ML estimates for real and hypothetical materials:

With ML-r²SCAN, we obtain for Zn2MnAl in Fm-3m a localized surface plasmon resonance quality factor −ε_1/ε_2 at 633 nm of 0.2. Calculations on orthorhombic La₅Al₂Sn₂ in Cmce with ML-r²SCAN yield a localized surface plasmon resonance quality factor −ε_1/ε_2 at 633 nm of 0.0.